Estimated by a model fitted to DFT

ML-predicted r2SCAN+rVV10 gives a film of Rh(111) on tetragonal zirconia-structured ZrO2(001) (remark: this method failed a lab check: a work of adhesion's change between two substrates) an interfacial cleavage energy of 1.5 J/m2.